Learned estimates of DFT results for possibly hypothetical materials (not simulated directly)

At the ML-r2SCAN+U level, CaFeSi2O6 (C2/c) (remark: without LO-TO splitting) shows a highest zone-center phonon of 1039 cm⁻¹.